Within ML-r2SCAN+rVV10, a film of Fm-3m Rh(111) on Fm-3m BaTe(100), coincidence cell 2 (remark: this method failed a lab check) is found to have a separation work of 1.53 J/m².
Y2Al3Sn4 (Cmce) was studied in ML-r²SCAN, where its formation enthalpy equals -0.31 eV atom⁻¹.
GaAlS3 (Cm) (for T = 300 K) was studied in ML-r2SCAN+rVV10, where its isotope-pure lattice thermal conductivity (LTC) equals 13.6 W m⁻¹ K⁻¹.
the Pm-3m ScF3(110)/Pna2_1 MgGeN2(100) interface was studied in ML-r2SCAN+rVV10 with HSE06 band edges, where its band offset VBM(ScF3) − VBM(MgGeN2) equals -4.04 eV.